Approximate values from a learned model for known or invented materials (not first-principles results)

1. monolayer HfSe2 on IrTe2: ML-r²SCAN+rVV10 unrelaxed W_sep 0.3 J m⁻²
2. monolayer MoTe2 on Au(111): ML-r²SCAN+rVV10 unrelaxed W_sep 0.8 J m⁻²